Estimated by a model fitted to DFT

formula	space group	system	method	result
3C-SiC	-	N on the C site next to Sn replacing a Si atom	surrogate HSE06	binding energy (positive if they attract) (Fermi level at the valence band's top) 0.1 eV
bixbyite Y2O3	-	Ge atom occupying an Y site paired with Sb in place of one Y atom	ML-predicted HSE06	reaction energy gain for Ge_Y(+1) + Sb_Y(+2) → Ge_Y–Sb_Y(+3) 0.12 eV
InGaZnO4	P2/m	nearest-neighbor pair of La in place of one In atom and Fe at an In site, an ordered alloy	estimated HSE06	binding energy (positive if they attract) (Fe_In(+1) + La_In(0) → Fe_In–La_In(+1)) 0.29 eV
monoclinic HfO2	P21/c	C_O substitutional defect directly beside a single Cu atom replacing Hf	ML-estimated HSE06	binding energy of the pair in charge state -5 -1.12 eV